{"formula": "C14H14MnN10", "sg": "#14", "xc": "ML-r2SCAN+rVV10", "separation of the two highest valence bands in the VBM spin channel [eV]": 0.013}
{"formula": "Ca2MnCuO5", "sg": "C2/m", "xc": "ML-r²SCAN", "separation of the two highest valence bands in the VBM spin channel [eV]": 0.064}
{"formula": "SrMg3Cu8Ge8O28", "sg": "#4", "xc": "ML-r2SCAN+U", "separation of the two highest valence bands in the VBM spin channel [eV]": 0.002}
{"formula": "Nb6Fe2P12W3O54", "sg": "#14", "xc": "ML-r2SCAN+U", "separation of the two highest valence bands in the VBM spin channel [eV]": 0.004}